Machine-learning estimates, not calculations

ML-estimated HSE06 run on rhombohedral lanthanum aluminium oxide (No. 167), (Nb_La + Se_O) complex (remark: shallow levels aren't counted) finished: transition level (2+/4+) above E_v = 1.1 eV
ML-HSE06 run on alpha-quartz SiO2 (P3221), Mg on Si's site next to Te on O's site (remark: shallow levels aren't counted) finished: double donor level (+/2+) above E_v = 1.71 eV
surrogate HSE06 run on tetragonal SrTiO3 (I4/mcm), In on Sr's site next to Mo on Ti's site (remark: shallow levels aren't counted) finished: triple donor level (2+/3+) above E_v = 2.68 eV
ML-predicted HSE06 run on gallium mononitride (GaN), (Nb_Ga + Ga_i) complex (remark: shallow levels aren't counted) finished: triple donor level (2+/3+) above E_v = 1.88 eV
ML-estimated HSE06 run on 4H-SiC (P63mc), Al on C's site next to vanadium (V, which isn't a vacancy) on Si's site (remark: shallow levels aren't counted) finished: double donor level (+/2+) above E_v = 0.43 eV
surrogate HSE06 run on cadmium(II) telluride (CdTe), (C_Te + Vac_Cd) complex (remark: shallow levels aren't counted) finished: transition level (0/2+) above E_v = 0.18 eV
estimated HSE06 run on monoclinic gallium sesquioxide, (C_Ga + Si_O) complex (remark: shallow levels aren't counted) finished: transition level (5+/6+) above E_v = 0.29 eV
ML-HSE06 run on zinc-blende GaAs (F-43m), F on As's site next to interstitial Be (remark: shallow levels aren't counted) finished: transition level (0/2+) above E_v = 0.56 eV
estimated HSE06 run on monoclinic hafnium(IV) oxide, (Ba_Hf + N_i) complex (remark: shallow levels aren't counted) finished: transition level (3-/-) above E_v = 3.22 eV
surrogate HSE06 run on rutile tin(IV) oxide, (Al_Sn + B_Sn) complex (remark: shallow levels aren't counted) finished: acceptor level (-/0) above E_v = 1.31 eV
ML-predicted HSE06 run on zinc-blende SiGe, (As_Ge + Vac_Ge) complex, ordered alloy (remark: shallow levels aren't counted) finished: acceptor level (-/0) above E_v = 0.38 eV
ML-estimated HSE06 run on beta-trisilicon tetranitride (No. 176), (Zr_Si + H_i) complex (remark: shallow levels aren't counted) finished: transition level (-/+) above E_v = 3.01 eV